The point defect Rb<sub>i</sub> in Rb<sub>3</sub>OI (space group Pm-3m, cubic) was studied in ML-HSE06 hybrid DFT (remark: further charges may be stable), where its ε(0/1+) − E<sub>v</sub> equals 1.85 eV.
Interstitial H in MgHfN2 (space group I41/amd) was studied in ML-r2SCAN with HSE06 band edges (remark: further charges may be stable), where its ε(0/1+) − E<sub>v</sub> equals 1.75 eV.
The point defect Y<sub>Ga</sub> in GaYO<sub>3</sub> (space group R-3c, rhombohedral) was studied in ML-HSE06 hybrid DFT (remark: further charges may be stable), where its ε(0/1+) − E<sub>v</sub> equals 0.69 eV.
Within ML-DD-RSH-CAM, the point defect As<sub>i</sub> in BAs (space group P6<sub>3</sub>mc, hexagonal) (remark: further charges may be stable) is found to have an ε(0/1+) − E<sub>v</sub> of 0.40 eV.